amorphous Bi0.8Nb0.2O1.7 by ML-r²SCAN+rVV10 (remark: a learned potential made the glass) → formation energy relative to the pure elements -1.72 eV per atom
LaLu6Sc2Zn3Ag3Se18 (C2/m) by ML-r2SCAN meta-GGA → effective mass (holes) 0.69 mₑ
Li3PO4(010) covered by Au(001) by ML-r²SCAN+rVV10 with HSE06 band edges → n-SBH 4.95 eV
Mo2IrO6 (Pc), Mo_Ir + Ir_Mo antisite pair, charge: 0 by ML-r2SCAN meta-GGA → formation energy of a close antisite pair 0.15 eV
cubic CdS(110)/monoclinic Nb2O5(111) heterostructure by ML-r²SCAN+rVV10 with HSE06 band edges → VBM of the film relative to the substrate 1.69 eV
Zr(0001)/monolayer WS2 junction by ML-r²SCAN+rVV10 with HSE06 band edges (remark: this method failed a lab check) → n-SBH 0.76 eV
crystalline Ir3W on an amorphous ZrO2 substrate by ML-r2SCAN meta-GGA (remark: a learned potential made the glass) → unrelaxed work of separation 2.48 J/m²
amorphous Ti0.45Sc0.39Ta0.16O1.885 by ML-r2SCAN meta-GGA (remark: a learned potential made the glass) → DC dielectric constant 24.8
Re3B/BP(110) metal-semiconductor junction by ML-r2SCAN meta-GGA → areal energy density of the interface 2.29 J/m²
PtMg3 (I4/mmm) by ML-r2SCAN meta-GGA → bulk modulus B 80 GPa
Zr2AuZn16 (R3m), (11-20) slab by ML-r2SCAN meta-GGA → E_vac − EF 4.35 eV
face-centered cubic Au, isolated Ge solute atom by ML-r2SCAN meta-GGA → solution energy relative to the elemental solute 0.65 eV
CaZn3Fe2Ag2Se2O6 (C2/m) by ML-r²SCAN and PBEsol+U → high-frequency relative permittivity 7.48
Na5Te3 (R-3m), (0001) slab by ML-RPBE → E_ads(H) from RPBE 0.66 eV
Na2PuS3 (C2/m), V_Pu⁰, Pu-rich conditions by ML-r2SCAN meta-GGA → formation energy 8.30 eV
Ca4Cd3ZnHf8O24 (Pm) by ML-HSE06 hybrid DFT → estimated energy band gap 5.04 eV